These calculated values have been blurred a little, so none is exact

zincite (ZnO), Si on Zn's site next to Si on Zn's site by approximate HSE06 (remark: Si_Zn–Si_Zn(+4) may not be converged) => binding energy of the neutral pair -2.91 eV
Ru (P63/mmc), Ru-site Ti with an adjacent Ru vacancy, hcp by approximate r2SCAN => long-range migration barrier (in all three dimensions) 1.74 eV
monoclinic Ga2O3, S at a site normally held by O adjacent to substitutional Si on the Ga site by approximate HSE06 (remark: S_O–Si_Ga(+7) may not be converged; the host may rearrange around S_O–Si_Ga(+7); S_O(+4) may not be converged; the host may rearrange around S_O(+4)) => binding energy (positive if they attract) (S_O(+4) + Si_Ga(+1) + 2 h⁺ → S_O–Si_Ga(+7)) -1.44 eV
α-Al2O3, V_O vacancy beside a F atom occupying an O site by approximate HSE06 => transition level above valence band (+1/0) 6.85 eV
wurtzite GaN, B on the Ga sublattice adjacent to a single Al atom replacing Ga by approximate HSE06 => binding energy (Fermi level at the conduction band's bottom) 0.08 eV
bixbyite Sc2O3, Zr_Sc substitution beside substitutional F on the O sublattice by approximate HSE06 => ε(0/-1) above the valence band maximum 5.24 eV
SiC, substitutional Ga on the Si sublattice diffusing with a Si vacancy, q = -2, 4H, unpaired electrons: 3 by approximate HSE06 (remark: The lowest form has the vacancy as far from the guest as the definition allows, so they may repel, and be kept together only by the definition; At the lowest form or the saddle a carrier is only weakly bound, and spreads over much of the supercell; If the spin changes on the way, to 1 unpaired electrons, the barrier in r2SCAN could be as low as 3.64 eV; If the spin changes on the way, to 1 unpaired electrons, the barrier in HSE06 could be as low as 3.52 eV) => activation energy for migration (within the (0 0 1) plane) 3.87 eV
silicon, complex of antimony in place of one silicon atom and antimony at a silicon site by approximate HSE06 => defect-pair binding energy for Sb_Si(+1) + Sb_Si(+1) + 2 e⁻ → Sb_Si–Sb_Si(0) -0.29 eV
alpha-quartz GeO2, Mg on Ge's site by approximate HSE06 => ε(-1/-2) above the valence band maximum 2.9 eV
HfZrO4 (Pc), nearest-neighbour configuration of the W_Hf substitutional defect and a vacancy on the Hf sublattice, an ordered alloy by approximate HSE06 (remark: W_Hf–v_Hf can rearrange into a lower defect; v_Hf(0) can rearrange into a lower defect; the host may rearrange around v_Hf(0); v_Hf can rearrange into a lower defect; a level of W_Hf–v_Hf may be missing) => binding energy (positive if they attract) (between neutral defects) 4.41 eV
TiO2 (P42/mnm), interstitial Br atom [-1], rutile by approximate HSE06 (remark: In r2SCAN another form that isn't compact lies up to 0.2 eV below the one that the barrier counts from; The lowest form's or the saddle's largest moves, in the smaller cell and then in HSE06, add up to over 0.8 Å, so HSE06's value is less sure) => long-range migration barrier (in all three dimensions) 0.52 eV
BN (P63/mmc), interstitial phosphorus diffusion, hexagonal, charge +1, unpaired electrons: 2 by approximate HSE06 => migration barrier (within the (0 0 1) plane) 0.25 eV
cubic diamond (C), S at a C site beside O substituting for C by approximate HSE06 => binding energy for O_C(0) + S_C(+2) → O_C–S_C(+2) 2.91 eV
Y2O3, As_i, q = +3, bixbyite by approximate r2SCAN => activation energy for migration (in all three dimensions) 2.1 eV
monoclinic ZrO2 (P21/c), complex of an interstitial H atom and a single Ca atom replacing Zr at nearest-neighbour separation by approximate HSE06 => complex binding energy with E_F at mid-gap 0.88 eV
tetragonal SrTiO3, F_O-Sc_Ti pair by approximate HSE06 (remark: sensitive to the host's soft mode; the perfect host can distort, which the reference lacks) => binding energy with the Fermi level at the conduction band's bottom -0.24 eV
HfSiO4 (I41/amd), nearest-neighbor pair of F in place of one O atom and Al replacing a Si atom by approximate HSE06 => binding energy for all-neutral constituents 6.8 eV
zinc-blende GaSb (F-43m), Ga on the Sb site by approximate HSE06 (remark: Ga_Sb(-1) may not be converged) => transition level for -1/-2 relative to the VBM 0.36 eV
HfO2 (Pca21), N on O's site next to Sc on Hf's site by approximate HSE06 => (+2/+1) level measured from the valence band maximum 1.33 eV
wurtzite AlN, Be on Al's site next to Li on Al's site by approximate HSE06 => ε(0/-1) measured down from the conduction band edge 4.63 eV
SiGe, Au(i) in charge state +1, ordered zinc-blende by approximate HSE06 => migration barrier (in all three dimensions) 0.45 eV
bixbyite In2O3, Ga-on-In substitution adjacent to an extra O atom between lattice sites by approximate HSE06 => +2/+1 level, VBM-referenced 0.88 eV
ZnSe, diffusing Cu interstitials with charge +1, zinc-blende by approximate r2SCAN => migration energy (in all three dimensions) 0.42 eV
hexagonal La2O3, Hf on La's site by approximate HSE06 => ε(+1/-1) referenced to the valence band edge 5.08 eV
crystalline InGaZnO4, with Ga and Zn ordered in rows, substitutional Al on the Ga site directly beside the Ga monovacancy by approximate HSE06 (remark: Al_Ga–v_Ga can rearrange into a lower defect) => transition level above valence band (-2/-3) 1.54 eV
GaP (F-43m), +2 state of the interstitial C atom, zinc-blende by approximate r2SCAN => rate-limiting migration barrier (in all three dimensions) 0.79 eV
α-quartz SiO2, N_O substitutional defect and Al at a site normally held by Si on neighbouring sites by approximate HSE06 => energy released by the reaction Al_Si(-1) + N_O(0) → Al_Si–N_O(-1) -0.67 eV
fluorite CaF2, nearest-neighbour pair of the O_F substitutional defect and one H atom in an interstitial position by approximate HSE06 => binding energy (positive if they attract) (O_F(-1) + H_i(+1) → O_F–H_i(0)) 3.25 eV
germanium, O_i-O_i complex by approximate HSE06 => reaction energy gain for O_i(0) + O_i(0) → O_i–O_i(0) 0.27 eV
sinoite (Si2N2O), nearest-neighbor pair of a vacant O site and F at an O site by approximate HSE06 => binding energy (positive if they attract) (F_O(+1) + v_O(0) → F_O–v_O(+1)) 0.04 eV
α-BeO, complex of F substituting for O and a missing O atom by approximate HSE06 => transition level above valence band (+1/0) 6.97 eV
bulk 2H-MoS2, H interstitial and the F-on-S substitution side by side by approximate HSE06 => equilibrium binding energy at the conduction band's bottom 0.99 eV